At the ML-r²SCAN with HSE06 band edges level, the point defect F_Se in IrNa3Se2 (space group I4_132, #214) (optimal growth conditions for forming the defect) (remark: further charges may be stable) shows a formation energy (E_F = E_g/2) of 2.28 eV.
According to an ML model of the study of a defect (r²SCAN, against HSE06's band edges), the point defect H_i in In2YScO6 (space group P2_1, #4) (remark: further charges may be stable) has an E_form (mid-gap Fermi level, growth conditions favoring the defect) of 0.31 eV.
According to ML-r²SCAN with HSE06 band edges, O vacancy in Ni2Mo3O8 (space group P63mc) (in the growth that favours it most) (remark: further charges may be stable) has a formation energy (E_F = E_g/2) of 2.03 eV.
At the ML-r²SCAN with HSE06 band edges level, the point defect Sb_Re in Re2Sb4O13 (space group P-1, #2) (optimal growth conditions for forming the defect) (remark: further charges may be stable) shows a formation energy (E_F = E_g/2) of 1.54 eV.
According to ML-r²SCAN with HSE06 band edges, the point defect H_i in Ti2Ca3O7 (space group Cmc2_1, #36) (optimal growth conditions for forming the defect) (remark: further charges may be stable) has a formation energy (E_F = E_g/2) of -0.08 eV.
According to ML-r²SCAN with HSE06 band edges, the point defect Va_O in titanite (calcium titanium silicate) (space group C2/c, #15) (optimal growth conditions for forming the defect) (remark: further charges may be stable) has a formation energy (E_F = E_g/2) of -2.05 eV.
According to ML-r²SCAN with HSE06 band edges, Se vacancy in BaSi2Se2 (space group Pnma) (in the growth that favours it most) (remark: further charges may be stable) has a formation energy (E_F = E_g/2) of 1.64 eV.
At the ML-r²SCAN+rVV10 with HSE06 band edges level, Mg on Sn's site in MgSrSn2N4 (space group I-4) (in the growth that favours it most) (remark: further charges may be stable) shows a formation energy (E_F = E_g/2) of 2.85 eV.
According to an ML model of the study of a defect (r²SCAN+rVV10, against HSE06's band edges), the point defect Zn_As in tetraarsenic tetrasulfide (space group P2_1/c, #14) (remark: further charges may be stable) has an E_form (mid-gap Fermi level, growth conditions favoring the defect) of 1.41 eV.
At the ML model of the study of a defect (r²SCAN, against HSE06's band edges) level, interstitial H in YTaO4 (space group C2/c) (remark: further charges may be stable) shows an E_form (mid-gap Fermi level, growth conditions favoring the defect) of 0.99 eV.
According to ML-r²SCAN with HSE06 band edges, the point defect Al_Fe in Fe2Be6S7O (space group P2_1/c, #14) (optimal growth conditions for forming the defect) (remark: further charges may be stable) has a formation energy (E_F = E_g/2) of 1.35 eV.
At the ML-r²SCAN with HSE06 band edges level, the point defect As_S in germanium disulfide (space group I-42d, #122) (optimal growth conditions for forming the defect) (remark: further charges may be stable) shows a formation energy (E_F = E_g/2) of 1.16 eV.
According to ML-r²SCAN+rVV10 with HSE06 band edges, Sn vacancy in Pd2SnS12 (space group P1) (in the growth that favours it most) (remark: further charges may be stable) has a formation energy (E_F = E_g/2) of 1.47 eV.
At the ML-r²SCAN+rVV10 with HSE06 band edges level, the point defect Mg_In in In4HgSb4Te (space group R3m, #160) (optimal growth conditions for forming the defect) (remark: further charges may be stable) shows a formation energy (E_F = E_g/2) of 1.02 eV.
According to ML-r²SCAN+rVV10 with HSE06 band edges, the point defect Hf_Cu in HfCu2Te3 (space group C2/m, #12) (optimal growth conditions for forming the defect) (remark: further charges may be stable) has a formation energy (E_F = E_g/2) of 2.62 eV.
At the ML-r²SCAN with HSE06 band edges level, the point defect Au_As in ScAg4As2AuO8 (space group Pm, #6) (optimal growth conditions for forming the defect) (remark: further charges may be stable) shows a formation energy (E_F = E_g/2) of 3.54 eV.